ML-DFT (r2SCAN) predicts that Sr₂LaSbO₆ (space group Fm3̄m, No. 225) has an estimated ∂E_g/∂(ln V) of -8.20 eV. ML-r²SCAN+rVV10 predicts that Cs₂Ga₈NiSn₂Te₁₇ (space group C2/c, No. 15) has an estimated ∂E_g/∂(ln V) of 1.17 eV. ML-DFT (r2SCAN) gives SrZn₂SiP₂C₄ (space group C2/m, No. 12) an estimated ∂E_g/∂(ln V) of 0.91 eV. ML-r²SCAN+rVV10 predicts that BiGaAl₂Te₆ (space group C2/c, No. 15) has an estimated ∂E_g/∂(ln V) of 2.20 eV. ML-r²SCAN+U gives MnO(AsO4) (space group Cc) an estimated ∂E_g/∂(ln V) of -0.38 eV. ML-DFT (r2SCAN) predicts that LiSb₄F₁₃ (space group I4̄, No. 82) has an estimated ∂E_g/∂(ln V) of 0.87 eV. ML-DFT (r2SCAN) predicts that CaAl₃Ga₃Si₃O₁₇ (space group Pnma, No. 62) has an estimated ∂E_g/∂(ln V) of -1.97 eV. ML-DFT (r2SCAN) predicts that Pb₅O(AsO₄)₃ (space group P6₃/m, No. 176) has an estimated ∂E_g/∂(ln V) of 0.43 eV. ML-r²SCAN+U gives ScVO2Br2 (space group Pmm2) an estimated ∂E_g/∂(ln V) of 0.16 eV. ML-r²SCAN+rVV10 predicts that Ga4SnTe7 (space group Pmn21) has an estimated ∂E_g/∂(ln V) of 2.48 eV. ML-r²SCAN+U gives CaV₂O₄ (space group P2₁/m, No. 11) an estimated ∂E_g/∂(ln V) of 1.50 eV. ML-DFT (r2SCAN) gives Na₂In₂SbF₁₃ (space group Pc, No. 7) an estimated ∂E_g/∂(ln V) of -1.00 eV. ML-DFT (r2SCAN) gives LiYGe₂Se₄ (space group Cm, No. 8) an estimated ∂E_g/∂(ln V) of 2.53 eV. ML-r²SCAN+rVV10 predicts that Si₂₀H₂₄N₂O₁₄Rb₂ (space group P1̄, No. 2) has an estimated ∂E_g/∂(ln V) of 1.52 eV. ML-r²SCAN+rVV10 predicts that K2GeSe3 (space group C2/m) has an estimated ∂E_g/∂(ln V) of 0.39 eV. ML-DFT (r2SCAN) predicts that Ag₃RhF₆ (space group P2₁/c, No. 14) has an estimated ∂E_g/∂(ln V) of -0.16 eV. ML-DFT (r2SCAN) gives La2Ag2O2TeSe (space group P1) an estimated ∂E_g/∂(ln V) of -2.32 eV. ML-r²SCAN+rVV10 gives SrH₁₂C₁₀Se₃O₁₇ (space group P1̄, No. 2) an estimated ∂E_g/∂(ln V) of 1.64 eV. ML-DFT (r2SCAN) gives CaS₂ (space group I4/mcm, No. 140) an estimated ∂E_g/∂(ln V) of 0.64 eV. ML-r²SCAN+rVV10 predicts that Rb₂AgNbS₄ (space group Fddd, No. 70) has an estimated ∂E_g/∂(ln V) of 0.09 eV. ML-r²SCAN+U predicts that Li₆Ta₂Fe₃Te₂O₁₆ (space group P1, No. 1) has an estimated ∂E_g/∂(ln V) of 1.48 eV. ML-DFT (r2SCAN) gives Bi2S5 (space group I4) an estimated ∂E_g/∂(ln V) of 1.63 eV. ML-DFT (r2SCAN) predicts that MgZnSnGeN₄ (space group Pc, No. 7) has an estimated ∂E_g/∂(ln V) of -4.51 eV. ML-r²SCAN+U predicts that La₄W₃MoO₁₄ (space group C2/m, No. 12) has an estimated ∂E_g/∂(ln V) of 1.08 eV.